Surrogate-model predictions

According to estimated r²SCAN+rVV10, Pd2B(101) on top of PbTe(110) (remark: this method failed a lab check: work of separation) has an interfacial work of separation of 1.24 J/m2.
At the estimated r²SCAN+rVV10 level, MoB2(10-11) on top of KTbS2(10-14) (remark: this method failed a lab check: work of separation) shows an interfacial work of separation of 1.54 J/m2.
At the estimated r²SCAN+rVV10 level, LaPd3(110) on top of WTe2(001) shows an interfacial work of separation of 1.34 J/m2.
At the estimated r²SCAN+rVV10 level, C2/m CuAl(001) on P63/mmc NiSb(10-10) shows an interfacial work of separation of 1.84 J/m2.
According to estimated r²SCAN+rVV10, Imma BaAg2(011) on P63/mmc Hf3Al3C5(0001) has an interfacial work of separation of 1.78 J/m2.
According to estimated r²SCAN+rVV10, FeNi(100) on top of RbDyO2(0001) (remark: this method failed a lab check: work of separation) has an interfacial work of separation of 0.41 J/m2.
According to estimated r²SCAN+rVV10, Bi2Te3(0001) on top of BeO(10-10) has an interfacial work of separation of 0.27 J/m2.
According to estimated r²SCAN+rVV10, rhombohedral Al2O3(0001) on top of La2O2S(0001) has an interfacial work of separation of 1.74 J/m2.